Surrogate-model predictions

Q: What does ML-r²SCAN+rVV10 give for TbHg (111)/Tm (0001)?
A: The work of separation is 2.34 J m⁻².

Q: What does ML-r²SCAN+rVV10 give for YZn (100)/NaN₃ (011̄2) (remark: this method failed a lab check: work of separation)?
A: The work of separation is 0.82 J m⁻².

Task: estimate the ML-r²SCAN+rVV10 result for Pm-3m ThTe(110) on P4mm PbTiO3(100) (remark: this method failed a lab check: work of separation).
Answer: work of separation 2.5 J m⁻²

Q: What does ML-r²SCAN+rVV10 give for TiNiSn (110)/RbI (110)?
A: The work of separation is 0.58 J m⁻².

Task: estimate the ML-r²SCAN+rVV10 result for In (001)/WC (101̄0).
Answer: work of separation 1.85 J m⁻²

Q: What does ML-r²SCAN+rVV10 give for Ta₅N₆ (0001)/NaNO₃ (0001) (remark: this method failed a lab check: work of separation)?
A: The work of separation is 3.02 J m⁻².

Q: What does ML-r²SCAN+rVV10 give for P-4m2 AlGaAs2(100) [zincblende (110)] on Fd-3m Si(110)?
A: The work of separation is 2.64 J m⁻².

Task: estimate the ML-r²SCAN+rVV10 result for β-Co (100)/ZrRu (100).
Answer: work of separation 4.26 J m⁻²